Estimates, from a fitted model

Typical value at room temperature, ML-estimated zero-frequency dielectric constant of Ba2YbNbLa0.0005Ce0.0175O6.04: 36.3
Typical value at room temperature, ML-estimated zero-frequency dielectric constant of P21/c Fe2O2Se3Sr2: 19.2